Predictions of a model fitted to DFT for known or invented materials (not first-principles results):

| Compound | Space group | Case | Method | Remark | Result |
|---|---|---|---|---|---|
| melt-quenched amorphous Ni50Ir20N24Si6 | - | - | ML-r2SCAN | a learned potential made the glass; the modulus is about 15% above a fully relaxed glass's | modulus of elasticity 123 GPa |
| tantalum(110)–K-terminated cubic perovskite-type potassium magnesium fluoride (001) interface | - | - | ML-r2SCAN+rVV10 with HSE06 band edges | - | n-type Schottky barrier 2.92 eV |
| Hf3In | I4/mmm | - | ML-r2SCAN | - | unscreened plasma frequency 3.46 eV |
| a-Fe67Al26Ti7 | - | - | ML-r2SCAN | a learned potential made the glass; the modulus is about 15% above a fully relaxed glass's | modulus of elasticity 136 GPa |
| Ba2CdBiSb | Cmc21 | (150) surface, from the bulk band edges | ML-HSE06 | - | ionization energy 3.24 eV |
| sodium sulfide (111)/cubic zinc sulfide (110) heterojunction | - | - | ML-r2SCAN+rVV10 with HSE06 band edges | - | valence band step from ZnS to Na2S 0.47 eV |
| Ta2NbN4 | I4/mmm | neutral N vacancy, N-rich | ML-r2SCAN | - | E_f 1.82 eV |
| BaSiP2 | C2/c | - | ML-r2SCAN | - | directionally averaged lattice thermal conductivity κl at 300 K for a monoisotopic composition (Peierls–Boltzmann equation, r2SCAN) 1.28 W/m-K |